Q: What does ML-r²SCAN + spin-orbit coupling give for orthorhombic Zn3H5Au6SeBr6Cl3 (I212121, #24)?
A: The spin-splitting coefficient αVB is 0.222 eV Å.

Task: estimate the ML-r²SCAN+rVV10 result for rhombohedral Li4SrBi2 (R-3m, #166).
Answer: ab-plane effective electron mass 0.4 mₑ

Task: estimate the ML-r²SCAN result for tetragonal ZrV4Mo5 (P4/mmm, #123).
Answer: elastic constant C13 144 GPa

Task: estimate the ML-r²SCAN+rVV10 result for trigonal MgGe2Bi2 (P3, #143).
Answer: ρλ product along the best axis 95 ×10⁻¹⁶ Ω m²